Predictions of a model fitted to DFT for possibly hypothetical materials:

ML-DFT-r2SCAN run on Hf2Al5ZnRh4 in I-4 finished: bulk modulus = 160 GPa
ML-DFT-r2SCAN run on TiIn24Ga7Pd25Rh7 in P4/nmm finished: bulk modulus = 142 GPa